Estimates, from a fitted model

Each compound, then its ML-estimated bulk modulus [GPa]
Na6Ca3As2P2 = 34.9
Pd₀.₉₈Ni₀.₀₂ = 193
Ba₀.₄₂Ni₄Sb₉.₈Sn₂.₂ = 79
Er₃Ga₅Co₆ = 116
HoInO₃ = 167
SrS3O10 = 29.5
Fe₀.₈₄Cl₀.₁₆O₂ = 100
NaSbCO₂Br₃ (Cc, monoclinic) = 12.9
Zr0.1Nb0.9C0.969 = 288
ZnH = 49.4
CaBaAsF = 43.6
Hf2NZn = 167
ZnGa2C4N4 = 33.4
Tb₆WO₁₂ = 155
Sr₃Cr₂Ge₃O₁₂ = 131
Mg₀.₈₉Ga₂.₁₁O₄ = 186